Predictions of a model fitted to DFT for known or invented materials (not first-principles results)

RbCeZn6Cd3Te6S5 (C2/m) by ML-HSE06 → high-frequency dielectric constant 5.77
Ta₂Mn₂VFeO₁₂ (Pna2₁, orthorhombic) by ML-HSE06, on the structure from r²SCAN+U → high-frequency dielectric constant 5.71
La₂MgO₂S₂ (Ibam, orthorhombic) by ML-r2SCAN → electronic part of the relative permittivity at the r²SCAN level 4.96
BaSn(CO₃)₂ (R3̄, rhombohedral) by ML-r²SCANh → high-frequency dielectric constant 3.13